Output of a DFT surrogate for possibly hypothetical materials (not simulated directly):

We ran ML-r2SCAN+rVV10 on H8 N2 O5 Pb4 in Pnma and found that its electron effective mass along c is 0.71 m_0.